Estimates, from a fitted model

Columns: ML-estimated band gap [eV]; ML-estimated highest phonon frequency [cm^-1]; ML-estimated formation enthalpy [eV/atom]; ML-estimated Debye temperature θ_D [K]; ML-estimated bulk modulus [GPa]
rhombohedral Cs4PbI5.88Br0.12 [R-3c] = 3.4 108 -1.5 95 9.2
Ag2 Cd1 I4 = 3.1 141 -0.52 91 12.9
AuO2H6SeCl3 = 2.8 2653 -0.66 180 14.6
Sm0.5Er0.5ZnPO = 1.9 478 -2.1 370 108
Na2Si2Cd3S8 = 3.2 546 -1.0 250 35.2
cubic CdTe0.7Se0.3 [F-43m] = 1.4 171 -0.56 170 45.3
hexagonal Ca2 Cr1 O6 Sb1 [P63/mmc] = 2.5 773 -2.6 580 170
Na2CuSbSe3 = 1.4 243 -0.70 190 25.6